Rough figures, taken from calculations and perturbed at random

[approximate r2SCAN] zircon-type hafnium(IV) silicate, interstitial Ar diffusion, neutral: ΔE_m ([0 0 1] direction) = 0.01 eV
[approximate HSE06] monoclinic hafnium(IV) oxide, Ti–Sc complex (Ti_Hf–Sc_Hf): pairing energy (positive = bound) for Sc_Hf′ + Ti_Hf′ ⇌ (Sc_Hf–Ti_Hf)′′ = -0.48 eV
[approximate r2SCAN] hexagonal lanthanum sesquioxide, Sc–vacancy pair moving on the La sublattice, -3 charge state: barrier to migration along the (0 0 1) plane = 2.26 eV
[approximate HSE06] h-BN (P63/mmc), N on B's site next to Si on B's site (remark: the host may rearrange around N_B–Si_B(0)): (+/0) defect level above the top of the valence band = 2.84 eV